We used a machine-learned model to estimate what the named method would give for every value below; these are not calculations or measurements. Some random noise has been added.

For the dopant segregation energy (best interface site relative to the semiconductor interior, negative if the interface is preferred) for magnesium substituting for Si at the interface between HfSn and SiGe(110) (remark: an idealized interface), the ML-estimated r²SCAN value is -2.34 eV.
Our ML-estimated r²SCAN estimate of the segregation energy (best interface site versus semiconductor bulk, negative values favour pile-up) for the LaZn$_4$/Si(001) heterointerface hosting a single beryllium atom replacing Si (remark: an idealized interface) is about -1.86 eV.
System: Mg on SiGe(110) with bismuth at a site normally held by Si at the interface (remark: an idealized interface); functional: ML-estimated r²SCAN; segregation energy (negative when the best interface site is more stable than a site inside the semiconductor): about -1.56 eV.
Evaluating the minimum segregation energy (interface minus semiconductor interior, at the most favourable site) for substitutional phosphorus on the Si site at the buried interface of Be-covered Si(110) (remark: an idealized interface) with ML-estimated r²SCAN gives about -1.4 eV.
For substitutional gallium at the interface of WGe$_2$ on Si(111) (remark: an idealized interface), we find the ML-estimated r²SCAN dopant segregation energy (positive if the dopant prefers the semiconductor interior to every interface site) to be about -1.0 eV.
Checked the ML-estimated r²SCAN segregation energy per dopant atom for a single phosphorus atom replacing Si at the junction of VGe$_2$ and Si(001) (remark: an idealized interface) and got about -1.0 eV.
Evaluating the interface segregation energy (referenced to the dopant inside the semiconductor, negative if the best interface site attracts it) for a single lithium interstitial placed at the Yb-on-Si(111) interface (remark: an idealized interface) with ML-estimated r²SCAN gives -0.5 eV.
Density functional theory with ML-estimated r²SCAN puts the segregation energy for Al$_{0.6}$Ti$_{0.4}$O$_{1.7}$ on Si(001) with one zirconium atom in an interstitial position at the interface (remark: an idealized interface; a learned potential made the glass) at -2.22 eV.
The value we adopt for the ML-estimated r²SCAN interfacial dopant segregation energy of titanium at an interstitial site at the interface that Si(001) forms with Pt$_3$Pb (remark: an idealized interface) is -2.01 eV.
The value we adopt for the ML-estimated r²SCAN dopant segregation energy (best interface site relative to the semiconductor interior, negative if the interface is preferred) of one boron atom in an interstitial position at an interface site in the HfSiO$_4$/Si(001) stack (remark: an idealized interface; a learned potential made the glass) is about -0.71 eV.
Note on the Y$_5$Ge$_3$/Si(111) heterointerface hosting a single nickel interstitial (remark: an idealized interface): solute segregation energy (energy with the dopant at its preferred interface site less that with it in the semiconductor) with ML-estimated r²SCAN is about -1.4 eV.
For the solute segregation energy (energy with the dopant at its preferred interface site less that with it in the semiconductor) for the As_Si substitutional defect at the interface between ErAs and SiGe(001) (remark: an idealized interface), the ML-estimated r²SCAN value is -1.3 eV.
